Estimated by a model fitted to DFT

| formula | symmetry | system | theory | remark | result |
|---|---|---|---|---|---|
| monoclinic ZrO2 | P21/c | Ag on Zr's site next to In on Zr's site | estimated HSE06 | - | Eb (Ag_{Zr}^{0} + In_{Zr}^{-} ⇌ (Ag_{Zr}-In_{Zr})^{-}, isolated defects minus complex) 0.54 eV |
| θ-alumina | C2/m | pair made of a beryllium-on-aluminum substitution and a nitrogen-on-oxygen substitution (BeAl–NO) | ML-estimated HSE06 | shallow levels aren't counted | charge-state transition level (0/-) referenced to the VBM 2.33 eV |
| cuprite (cuprous oxide) | - | pair made of a carbon-on-copper substitution and a chlorine-on-oxygen substitution (CCu–ClO) | ML-predicted HSE06 | - | Eb (Fermi energy at the conduction band edge, isolated defects minus complex) 0.86 eV |
| beta-Ga2O3 | C2/m | interstitial Ga next to interstitial N | ML-estimated HSE06 | shallow levels aren't counted | charge-state transition level (2+/0) referenced to the VBM 4.09 eV |
| 2H-MoS2 | P63/mmc | K on Mo's site next to Li on Mo's site | estimated HSE06 | - | Eb (K_{Mo}^{0} + Li_{Mo}^{-} ⇌ (K_{Mo}-Li_{Mo})^{-}, isolated defects minus complex) 2.52 eV |
| HfO2 | P21/c | In migration by the vacancy mechanism, monoclinic, on Hf's site, paired with a vacancy of Hf, charge -5 | ML-predicted HSE06 | - | migration barrier 2.3 eV |
| ZnO (zinc oxide) | - | interstitial nitrogen diffusion, 1- charge state | estimated HSE06 | - | migration barrier 1.71 eV |
| cubic boron nitride | - | pair made of a sulfur-on-nitrogen substitution and a titanium-on-boron substitution (SN–TiB) | ML-estimated HSE06 | - | Eb (neutral pair from neutral constituents, isolated defects minus complex) 2 eV |
| Si (silicon) | - | pair made of antimony on a lattice site and scandium on a lattice site (SbSi–ScSi) | ML-estimated HSE06 | - | Eb (Sb_{Si}^{+} + Sc_{Si}^{-} ⇌ (Sb_{Si}-Sc_{Si})^{0}, isolated defects minus complex) 0.7 eV |
| anatase titanium dioxide | I41/amd | pair made of an oxygen antisite on the titanium site and an oxygen antisite on the titanium site (OTi–OTi) | ML-predicted HSE06 | shallow levels aren't counted | charge-state transition level (2+/+) referenced to the VBM 1.57 eV |
| InGaZnO4 (IGZO) | P2/m | pair made of a cadmium-on-gallium substitution and a tin-on-indium substitution (CdGa–SnIn), long-range-ordered alloy | ML-HSE06 | - | Eb (Fermi energy at the conduction band edge, isolated defects minus complex) 0.35 eV |
| GaP (gallium phosphide) | - | pair made of a strontium-on-gallium substitution and a vacant gallium site (SrGa–VGa) | ML-estimated HSE06 | - | Eb (neutral pair from neutral constituents, isolated defects minus complex) 1.69 eV |
| ordered Hf0.5Zr0.5O2 | Pc | pair made of a tantalum-on-hafnium substitution and a tantalum-on-hafnium substitution (TaHf–TaHf), long-range-ordered alloy | ML-predicted HSE06 | shallow levels aren't counted | charge-state transition level (4-/6-) referenced to the VBM 5.55 eV |
| c-indium oxide | - | pair made of a gallium-on-oxygen substitution and an interstitial copper atom (Ga_{O}–Cu_{i}) | surrogate HSE06 | shallow levels aren't counted | charge-state transition level (+/0) referenced to the VBM 2 eV |
| 4H-silicon carbide | P63mc | pair made of a scandium-on-silicon substitution and an interstitial oxygen atom (Sc_{Si}–O_{i}) | estimated HSE06 | - | Eb (Sc_{Si}^{-} + O_{i}^{2-} ⇌ (Sc_{Si}-O_{i})^{3-}, isolated defects minus complex) -0.15 eV |
| C | Fd-3m | N on C's site next to O on C's site | ML-HSE06 | - | Eb (N_{C}^{0} + O_{C}^{0} ⇌ (N_{C}-O_{C})^{0}, isolated defects minus complex) 3.74 eV |